TaCuSi (tantalum copper silicide) [P6$_3$mc]; ML-r²SCAN; enthalpy of formation: -0.33 eV atom⁻¹
Zn2CoO4 [P4122]; ML-r2SCAN+U; electron effective mass m*: 9.1 m_e
non-crystalline Nb0.6Ti0.4O2.3; ML-r2SCAN+rVV10 (remark: a learned potential made the glass); formation energy E$_f$: -3.01 eV atom⁻¹
Ba2Ce(GeS3)3Pt [P21/m]; ML-r2SCAN+U; shear elastic modulus: 19.3 GPa
largely disordered Zr3Pt on amorphous HfO2 with 7 O/nm² between them; ML-r²SCAN (remark: a learned potential made the glass); unrelaxed interfacial separation energy per unit area: 3.65 J/m2
Ga$_2$S$_5$ (gallium sulfide) [I4/m]; ML-r2SCANh (remark: without LO-TO splitting); top zone-centre optical mode: 441 1/cm
bilayer CaBr2(H2O)2; ML-r2SCAN+rVV10 (remark: this method failed a lab check); separation work: 0.367 J/m2
amorphous SiO$_2$/HfO$_2$ stack with an oxide layer whose cations are 50% aluminum and 50% titanium at a combined areal density of 3.6×10¹⁴ cm⁻²; ML-r²SCAN (remark: a learned potential made the glass; this method failed a lab check; the HfO2 is largely crystalline); threshold voltage shift: 0.081 V
Y2Al3Si2 [C2/m], (110) surface; ML-r²SCAN; surface energy: 1.28 J/m2
Dy$_3$Ga$_3$Cu$_2$Ir$_3$ intermetallic [Cmcm]; ML-r²SCAN; electron-phonon resistivity at 300 K: 67 μΩ cm
Sr$_9$La$_3$Ag$_8$Ru$_4$ intermetallic [F222]; ML-r²SCAN; ω$_p$: 1.86 eV
α-In$_2$Se$_3$ monolayer (tetrahedral indium down) in contact with palladium(111); ML-r2SCAN+rVV10; unrelaxed separation energy per unit area: 1.19 J/m2